# Predictions of a model fitted to DFT for real and hypothetical materials

Task: estimate the ML-r2SCAN result for the (100) face of AcTe₂O₄Cl (#14).
Answer: ionization potential 6.57 eV

Task: estimate the ML-r2SCAN result for the (102) face of Sc₂ZnCd₈ (#123).
Answer: work function 3.96 eV

Q: What does ML-r²SCAN+rVV10, quasi-harmonic to first order give for SrCaLu₂O₅ (#36)?
A: The mean linear thermal expansion at 300 K by r2SCAN is 10.0 10⁻⁶/K.

Q: What does ML-r2SCAN give for non-crystalline Ga–Al–Y–O (31.2 at.% Ga, 6.8 at.% Al, 2 at.% Y and 60 at.% O) (remark: a learned potential made the glass)?
A: The formation energy is -2.46 eV/atom.

Task: estimate the ML-HSE06 result for Y₃Cu₇Zn₂ (#166).
Answer: estimated band gap 0.00 eV

Task: estimate the ML-HSE06 result for NaYbSiS₄ (#62).
Answer: estimated band gap 2.06 eV

Q: What does ML-r²SCAN+U give for the (010) face of Zn₂CdMo₂SeS₁₁ (#2) (from the bulk band edges)?
A: The ionization potential is 5.88 eV.

Task: estimate the ML-r2SCAN result for the Rh₃Ni/a-Al₂O₃ interface (remark: a learned potential made the glass).
Answer: unrelaxed work of separation 1.43 J/m²